I4/mcm W5Si3(110) on top of P3_221 SiO2(10-10)
functional: ML-r²SCAN+rVV10
shortest distance across: 1.9 Å

Pnnm FeP2(101) on top of I-42d CuInSe2(101)
functional: ML-r²SCAN+rVV10
shortest distance across: 2.3 Å

Pm-3m NiAl(110) on P6322 SrTa4O11(10-12)
functional: ML-r²SCAN+rVV10
shortest distance across: 1.8 Å

Ia-3 Sc2O3(100) on top of P-43m Cu3VS4(100)
functional: ML-r²SCAN+rVV10
shortest distance across: 1.8 Å

R-3m RbTbS2(10-14) on top of I-42m Cu2CdSnS4(001), lattice match 2
functional: ML-r²SCAN+rVV10
shortest distance across: 2.3 Å

I4/mmm Ba2SnO4(001) on top of Pnma Ca2SiO4(100), lattice match 2
functional: ML-r²SCAN+rVV10
shortest distance across: 2.3 Å

Pm-3m LaMg(100) on top of F-43m GaSb(110)
functional: ML-r²SCAN+rVV10
shortest distance across: 2.9 Å

P6_3/mmc Nd(0001) on top of P4_2/mnm RuO2(100)
functional: ML-r²SCAN+rVV10
shortest distance across: 2.2 Å

I-42d MgSiAs2(001) on top of P6_3mc ZnO(11-20)
functional: ML-r²SCAN+rVV10
shortest distance across: 1.8 Å

R-3m Bi2Te3(0001) on top of P6_3/mmc Co(10-10)
functional: ML-r²SCAN+rVV10
shortest distance across: 2.5 Å

Fm-3m RbF(100) on top of P2_1/c Ca3WO6(010)
functional: ML-r²SCAN+rVV10
shortest distance across: 2.3 Å

Fm-3m Ni(110) on top of Fm-3m CdF2(110), lattice match 2
functional: ML-r²SCAN+rVV10
shortest distance across: 2.0 Å

Fm-3m HfN(100) on top of P-4m2 InGaSb2(100) [zincblende (110)]
functional: ML-r²SCAN+rVV10
shortest distance across: 2.9 Å

C2/m CuAl(001) on P63/mmc Nb2GaC(0001)
functional: ML-r²SCAN+rVV10
shortest distance across: 2.6 Å

Pmn2_1 Cu2ZnSiS4(010) on top of Pnma Ca2Si(001)
functional: ML-r²SCAN+rVV10
shortest distance across: 2.2 Å

Fm-3m HfO2(110) on top of Fd-3m Ge(110)
functional: ML-r²SCAN+rVV10
shortest distance across: 1.9 Å

Pm-3m TiRu(111) on top of R-3 BaSnF6(11-20)
functional: ML-r²SCAN+rVV10
shortest distance across: 2.0 Å

Fm-3m Au(111) on top of Cmc2_1 Zn2PN3(100)
functional: ML-r²SCAN+rVV10
shortest distance across: 2.4 Å

Fm-3m Cu(111) on Pa-3 MgTe2(100)
functional: ML-r²SCAN+rVV10
shortest distance across: 2.5 Å

Fmmm Cs2P3(111) on top of Pm-3m VRh3(100)
functional: ML-r²SCAN+rVV10
shortest distance across: 2.4 Å

P3121 BeF2(10-11) on R-3m Sr2NI(10-14), fit 2
functional: ML-r²SCAN+rVV10
shortest distance across: 1.7 Å

C2/m TaSb2(20-1) on top of R-3m CaCN2(01-12)
functional: ML-r²SCAN+rVV10
shortest distance across: 2.4 Å

Pnma GdGaO3(001) on top of R3m KNO3(11-20)
functional: ML-r²SCAN+rVV10
shortest distance across: 2.3 Å

P2_1/m TiS3(001) on top of P6_3/mmc SrCuAs(11-20), lattice match 3
functional: ML-r²SCAN+rVV10
shortest distance across: 2.3 Å